# Neural-network predictions for real and hypothetical materials (not first-principles results)

When trigonal Sr4BaSe2O3 (space group P-3) (T = 300 K) is calculated with ML-r2SCAN+rVV10, the isotopically pure lattice thermal conductivity is 3.03 W/(m K).
We ran ML-r2SCAN+rVV10 on hexagonal AlK3Cs6Sb4 (space group P63/mmc) (T = 300 K) and found that its isotopically pure lattice thermal conductivity is 0.44 W/(m K).
We ran ML-r2SCAN+rVV10 on K3LiS2 (space group R-3c) (at 300 K) and found that its isotopically pure lattice thermal conductivity is 1.87 W/(m K).
When monoclinic Hf2N2Te (space group Cc) is calculated with ML-DFT (r2SCAN), the mean lattice thermal conductivity with one isotope of each element at 300 K by the Boltzmann equation in r2SCAN is 9.0 W/(m K).
When trigonal PdK2C2 (space group P-3m1) (T = 300 K) is calculated with ML-DFT (r2SCAN), the isotopically pure lattice thermal conductivity is 6.8 W/(m K).
When monoclinic Al8Ag8TeS15 (space group C2) (temperature: 300) is calculated with ML-DFT (r2SCAN), the mean lattice thermal conductivity with one isotope of each element at 300 K by the Boltzmann equation in r2SCAN is 0.65 W/(m K).
When NaZn2ScO4 (space group R-3m) (temperature: 300) is calculated with ML-DFT (r2SCAN), the mean lattice thermal conductivity with one isotope of each element at 300 K by the Boltzmann equation in r2SCAN is 13.0 W/(m K).
When monoclinic PuY2Li3S6 (space group P2/m) is calculated with ML-DFT (r2SCAN), the mean lattice thermal conductivity with one isotope of each element at 300 K by the Boltzmann equation in r2SCAN is 2.19 W/(m K).
We ran ML-DFT (r2SCAN) on monoclinic In2Te2S (space group Cc) and found that its mean lattice thermal conductivity with one isotope of each element at 300 K by the Boltzmann equation in r2SCAN is 1.90 W/(m K).
When rhombohedral Ir4Ho3Y21O48 (space group R-3) (T = 300 K) is calculated with ML-DFT (r2SCAN), the isotopically pure lattice thermal conductivity is 4.0 W/(m K).
We ran ML-DFT (r2SCAN) on tetragonal Mg2BaP2 (space group I4/mmm) and found that its mean lattice thermal conductivity with one isotope of each element at 300 K by the Boltzmann equation in r2SCAN is 3.9 W/(m K).
When tetragonal CrGeTaN4 (space group P4122) (T = 300 K) is calculated with ML-DFT (r2SCAN), the isotopically pure lattice thermal conductivity is 18.5 W/(m K).
When orthorhombic Bi2CaBa3O9 (space group Immm) is calculated with ML-DFT (r2SCAN), the mean lattice thermal conductivity with one isotope of each element at 300 K by the Boltzmann equation in r2SCAN is 1.33 W/(m K).
When orthorhombic Ho5CO3F5 (space group Pnma) (T = 300 K) is calculated with ML-DFT (r2SCAN), the isotopically pure lattice thermal conductivity is 3.3 W/(m K).
We ran ML-DFT (r2SCAN) on rhombohedral Tl2RbO3 (space group R-3m) (T = 300 K) and found that its isotopically pure lattice thermal conductivity is 2.01 W/(m K).
We ran ML-r2SCAN+rVV10 on Si2N3H (space group Cmc21) and found that its mean lattice thermal conductivity with one isotope of each element at 300 K by the Boltzmann equation in r2SCAN is 65 W/(m K).
When Ba10Eu5Sn3Ge6Se24S12 (space group Pmc21) (at 300 K) is calculated with ML-DFT (r2SCAN), the isotopically pure lattice thermal conductivity is 0.55 W/(m K).
We ran ML-DFT (r2SCAN) on tetragonal HgMgCa4O6 (space group I41/a) (T = 300 K) and found that its isotopically pure lattice thermal conductivity is 3.07 W/(m K).
We ran ML-r2SCAN+rVV10 on Cs5SnBi2P (space group P21/c) (temperature: 300) and found that its mean lattice thermal conductivity with one isotope of each element at 300 K by the Boltzmann equation in r2SCAN is 0.252 W/(m K).
When Sr2NiUO6 (space group Fm-3m) (at 300 K) is calculated with ML-r2SCAN+U, the isotopically pure lattice thermal conductivity is 3.13 W/(m K).
When trigonal Na2KSbS4 (space group P3121) (temperature: 300) is calculated with ML-DFT (r2SCAN), the mean lattice thermal conductivity with one isotope of each element at 300 K by the Boltzmann equation in r2SCAN is 0.44 W/(m K).
When monoclinic GaZnAgS3 (space group Cm) is calculated with ML-DFT (r2SCAN), the mean lattice thermal conductivity with one isotope of each element at 300 K by the Boltzmann equation in r2SCAN is 3.11 W/(m K).
When RbScSnO4 (space group Pm) is calculated with ML-DFT (r2SCAN), the mean lattice thermal conductivity with one isotope of each element at 300 K by the Boltzmann equation in r2SCAN is 6.5 W/(m K).
When monoclinic NbB3O6 (space group Pm) is calculated with ML-DFT (r2SCAN), the mean lattice thermal conductivity with one isotope of each element at 300 K by the Boltzmann equation in r2SCAN is 18.4 W/(m K).
We ran ML-DFT (r2SCAN) on cubic ScK2IO6 (space group Fm-3m) and found that its mean lattice thermal conductivity with one isotope of each element at 300 K by the Boltzmann equation in r2SCAN is 9.9 W/(m K).
We ran ML-DFT (r2SCAN) on IrSi (space group P213) and found that its mean lattice thermal conductivity with one isotope of each element at 300 K by the Boltzmann equation in r2SCAN is 9.8 W/(m K).
When monoclinic BiNaSe2 (space group C2/c) is calculated with ML-r2SCAN+rVV10, the mean lattice thermal conductivity with one isotope of each element at 300 K by the Boltzmann equation in r2SCAN is 1.17 W/(m K).
When triclinic Al6Ni5O14 (space group P-1) (T = 300 K) is calculated with ML-DFT (r2SCAN), the isotopically pure lattice thermal conductivity is 13.9 W/(m K).
We ran ML-r2SCAN+rVV10 on orthorhombic PtSnS2 (space group Pmc21) (T = 300 K) and found that its isotopically pure lattice thermal conductivity is 5.0 W/(m K).
When monoclinic Ni3Cu4Zn2F18 (space group C2/m) (T = 300 K) is calculated with ML-DFT (r2SCAN), the isotopically pure lattice thermal conductivity is 3.12 W/(m K).
We ran ML-DFT (r2SCAN) on Na3Fe2Sb7Te3Se11 (space group R3m) (temperature: 300) and found that its mean lattice thermal conductivity with one isotope of each element at 300 K by the Boltzmann equation in r2SCAN is 0.61 W/(m K).
When monoclinic YBi2Se4Br (space group C2/m) is calculated with ML-r2SCAN+rVV10, the mean lattice thermal conductivity with one isotope of each element at 300 K by the Boltzmann equation in r2SCAN is 1.16 W/(m K).